Values estimated by a neural network:

When tetragonal BaNi2As2 in No. 139 is calculated with ML-r2SCAN+rVV10, the plasma energy ħω_p is 4.57 eV.

When Mg vacancy (V_Mg) diffusion in rhombohedral La4HfMg15 in No. 166 (path: the easiest) is calculated with ML-r2SCAN on a learned potential's paths, the diffusion barrier is 0.47 eV.

When monoclinic Na8Cd3Ag4O9 in No. 9 is calculated with ML-r2SCAN, the ε∞ (r2SCAN) is 4.09.

We ran ML-r2SCAN on rhombohedral Y4U2BiSbTe4 in No. 166 and found that its G is 32.3 GPa.

When orthorhombic Nd3SbO7 in No. 38 is calculated with ML-HSE06, the ε∞ is 3.85.

When a (0001)-oriented surface of hexagonal Ba2Fe2Te5 in No. 181 is calculated with an ML model of the study of adsorption in HSE06+D4 (starting from r2SCAN's structures), the E_ads of OH (HSE06+D4) is 0.04 eV.

We ran ML-r2SCAN on glassy Si0.52Ti0.48O2 (remark: a learned potential made the glass) and found that its estimated band gap (tail states included) is 3.21 eV.

We ran ML-r2SCAN on hexagonal Al10Zn5Cu in No. 187 and found that its enthalpy of formation is 0.02 eV atom⁻¹.